Estimates for ideal, clean interfaces

## I4/mmm Ba2ZnN2(110) on Pnnm CaBr2(010)
ML-r2SCAN+rVV10 results
work of separation: 0.6 J m⁻²

## RuO<sub>2</sub>(101) covered by Tc(0001)
ML-r2SCAN+rVV10 results
work of separation: 3.6 J m⁻²

## Cd(0001)/ZnO(11−20) interface
ML-r2SCAN+rVV10 results
remark: this method failed a lab check: a work of adhesion's change between two substrates
work of separation: 0.9 J m⁻²

## CoSi<sub>2</sub>(111) covered by AuSn<sub>4</sub>(001)
ML-r2SCAN+rVV10 results
work of separation: 1.7 J m⁻²

## Cu<sub>2</sub>ZnSnS<sub>4</sub>(100) covered by Ta<sub>2</sub>C(0001)
ML-r2SCAN+rVV10 results
remark: this method failed a lab check: work of separation
work of separation: 3 J m⁻²

## GdGaO<sub>3</sub>(100) covered by Au(111)
ML-r2SCAN+rVV10 results
remark: this method failed a lab check: work of separation
work of separation: 1 J m⁻²

## perovskite CaSnO<sub>3</sub>(100) covered by SrSnO<sub>3</sub>(001)
ML-r2SCAN+rVV10 results
work of separation: 3.2 J m⁻²

## MgAu(110) covered by TaIr<sub>3</sub>(110)
ML-r2SCAN+rVV10 results
work of separation: 3.5 J m⁻²